- cadmium sulphide (21-30) (P6_3mc), from the bulk band edges: ML-HSE06 VBM depth below vacuum 6.71 eV
- CsSnI3 (Pnma): ML-r2SCAN and r2SCAN+rVV10 ε_s 20.7
- Al4BaSbAsO12 (I4/m): ML-r²SCAN (remark: without LO-TO splitting) highest phonon wavenumber at q = 0 (without LO–TO splitting) 855 cm^-1
- PtPdCa4 (P4/mmm): ML-r²SCAN compression modulus 39.4 GPa
- AlRhCo2 (110) (Fm-3m): ML-r²SCAN E_vac − E_F 4.85 eV
- TlCuZrSe3 (Cmcm): ML-r²SCAN (remark: without LO-TO splitting) highest phonon wavenumber at q = 0 (without LO–TO splitting) 227 cm^-1
- lithium gallium oxide (10-11) (R-3m): ML-r²SCAN surface formation energy 1.26 J m⁻²
- RbNF4 (010) (Ama2): ML-r²SCAN VBM depth below vacuum 7.68 eV
- Cu4Tl3LiTe2O12 (C2/m), temperature: 300 K: ML-r²SCAN k_L (no isotope scattering) 0.82 W/m·K
- Al0.875Ga0.125As0.5Sb0.5/Al0.25In0.75P heterojunction grown on In0.875Al0.125As(001): ML-HSE06+SOC (remark: this method failed a lab check) conduction band offset of In0.75Al0.25P with respect to Al0.875Ga0.125As0.5Sb0.5 -0.34 eV
- Ti(0001) on ZrO2(210) (polar orthorhombic hafnia structure): ML-r2SCAN+rVV10 with HSE06 band edges Schottky barrier height for electrons 1.04 eV
- Ca9In4Sn6SeS24 (Pna21): ML-r²SCAN isotopically pure average lattice thermal conductivity at 300 K (r2SCAN, BTE) 0.82 W/m·K
- LiLaFeC6N6 (P-31c): ML-r²SCAN ε_s 6.7
- Cs6TlGaSb4 (P21/m): ML-HSE06 predicted E_gap 1.11 eV
- a-B-Si-K-O (cation ratio B:Si:K = 48:45:7): ML-r²SCAN (remark: a learned potential made the glass) static relative permittivity ε_r 4.08
- Cs2SrTaO3F3 (R3m), (11-20) surface, from the bulk band edges: ML-r²SCAN VBM depth below vacuum 5.63 eV
- PtCo3Te8 (11-1) (C2/m): ML-r2SCAN+rVV10 E_vac − E_F 4.96 eV
- Ti3Pt2Ga2 (I-42m): ML-r²SCAN shear modulus G 64 GPa
- La0.9Al0.1O1.09N0.27/4H-SiC interface: ML-r2SCAN with hybrid band edges (remark: a learned potential made the glass; this method failed a lab check) conduction-band offset ΔE_c (La0.9Al0.1O1.09N0.27 minus 4H-SiC) -0.07 eV
- ZrCuLu2O6 (P2_1/m): ML-r²SCAN m_h 2.50 m0
- ZnWZr2 (P4/mmm): ML-r²SCAN ω_p 4.83 eV
- Al5Ag4La2 (Fmmm): ML-r²SCAN ω_p 3.34 eV
- GdSc15O24 (C2): ML-r²SCAN ε_elec from r2SCAN 4.21
- O in Pd at 600 K: ML-r²SCAN grain-boundary segregation free energy ΔG_seg -0.55 eV